Surrogate-model predictions

surrogate r2SCAN+rVV10 run on P63/mmc Dy(0001) on Pm-3m Pd3Sn(111) finished: ideal work of separation = 3.2 J/m^2
surrogate r2SCAN+rVV10 run on hcp Er(0001) on cubic ZrO2(111) (remark: this method failed a lab check: work of separation) finished: ideal work of separation = 2.3 J/m^2
surrogate r2SCAN+rVV10 run on hexagonal Pt2Si3(0001) on rhombohedral Al4C3(0001) (remark: this method failed a lab check: work of separation) finished: ideal work of separation = 1.6 J/m^2
surrogate r2SCAN+rVV10 run on tetragonal FePd(101) on orthorhombic Ca2Ge(100) (remark: this method failed a lab check: work of separation) finished: ideal work of separation = 1.9 J/m^2
surrogate r2SCAN+rVV10 run on cubic AgBr(100) on cubic GaSb(100) finished: ideal work of separation = 0.7 J/m^2
surrogate r2SCAN+rVV10 run on Fm-3m ZrB12(110) on P2/c ScNbO4(110) (remark: this method failed a lab check: work of separation) finished: ideal work of separation = 2 J/m^2
surrogate r2SCAN+rVV10 run on rhombohedral Bi(01-12) on orthorhombic KO(010) (remark: this method failed a lab check: work of separation) finished: ideal work of separation = 0.4 J/m^2
surrogate r2SCAN+rVV10 run on CaCu5-type YCo5(10-10) on cubic SrTiO3(100) (remark: this method failed a lab check: work of separation) finished: ideal work of separation = 2.3 J/m^2
surrogate r2SCAN+rVV10 run on P213 RhSi(100) on Fm-3m K2PdCl6(100) (remark: this method failed a lab check: work of separation) finished: ideal work of separation = 1 J/m^2
surrogate r2SCAN+rVV10 run on L12 ThRh3(100) on hexagonal TaB2(10-11) finished: ideal work of separation = 4.7 J/m^2
surrogate r2SCAN+rVV10 run on Cmcm Zr3AlN(021) on I4/mmm NbPd3(112) finished: ideal work of separation = 4 J/m^2
surrogate r2SCAN+rVV10 run on cubic PbS(110) on tetragonal CuInSe2(101) finished: ideal work of separation = 0.5 J/m^2